# Values estimated by a neural network for known or invented materials (not simulated directly)

compound, symmetry, method, interband contribution to ε_2 at 1.25 eV
Cu5Zn7, C2/m, ML-r2SCAN, 11
TaNiRuGa, F-43m, ML-r2SCAN, 26